Estimated by a model fitted to DFT

ML-HSE06 run on 4H-SiC, Pt-for-C substitution neighboring a Sr-for-Si substitution (remark: shallow levels aren't counted) finished: charge-state transition level (1-/0) under the CBM = 1.13 eV